Estimated by a model fitted to DFT

{"compound": "polar orthorhombic HfO2", "system": "Si substituting for Hf paired with an extra, interstitial Cr atom", "method": "ML-HSE06", "binding energy for Si_Hf(0) + Cr_i(+1) → Si_Hf–Cr_i(+1) [eV]": 1.31}
{"compound": "sinoite (Si2N2O)", "system": "C_N substitutional defect as a nearest neighbour of one Hf atom in place of a host Si atom", "method": "ML-predicted HSE06", "binding energy (positive if they attract) (C_N(+1) + Hf_Si(0) + h⁺ → C_N–Hf_Si(+2)) [eV]": -0.03}
{"compound": "wurtzite AlN", "system": "N_Al-V_N complex", "method": "estimated HSE06", "binding energy (attraction positive) for N_Al(-2) + v_N(+1) → N_Al–v_N(-1) [eV]": 4.03}
{"compound": "low quartz (SiO2)", "system": "N on the O sublattice next to Al on the Si sublattice", "method": "surrogate HSE06", "E_B (neutral) [eV]": 1.55}
{"compound": "beta-Ga2O3", "space_group": "C2/m", "system": "Cu_Ga-Ge_Ga pair", "method": "surrogate HSE06", "binding energy (positive if they attract) (Cu_Ga(-2) + Ge_Ga(+1) → Cu_Ga–Ge_Ga(-1)) [eV]": 0.92}
{"compound": "β-Si3N4", "system": "vacant Si site beside a Sn_Si substitution", "method": "ML-estimated HSE06", "pair binding energy for a Fermi level at the conduction band's bottom [eV]": -1.76}
{"compound": "3C-SiC", "space_group": "F-43m", "system": "complex of Be at a Si site and Ge in place of one Si atom", "method": "estimated HSE06", "complex binding energy for total charge -1 [eV]": -0.03}
{"compound": "zinc blende gallium monoarsenide", "system": "complex formed by a vanadium interstitial and a hafnium substitutional on gallium", "method": "ML-HSE06", "binding energy (positive if they attract) (Hf_Ga(+1) + vanadium_i(0) + e⁻ → Hf_Ga–vanadium_i(0)) [eV]": 0.4}
{"compound": "diamond cubic Si", "space_group": "Fd-3m", "system": "Hf occupying one Si site directly beside a single As atom replacing Si", "method": "ML-predicted HSE06", "neutral binding energy [eV]": 0.32}
{"compound": "α-Al2O3", "system": "first-neighbour pair formed by a single Ti atom replacing Al and interstitial Cu", "method": "ML-estimated HSE06", "binding energy of the neutral pair [eV]": 2.78}
{"compound": "diamond-cubic Ge", "system": "first-neighbour pair formed by Se occupying one Ge site and the S-on-Ge substitution", "method": "estimated HSE06", "binding energy of the pair in charge state 0 [eV]": 1.87}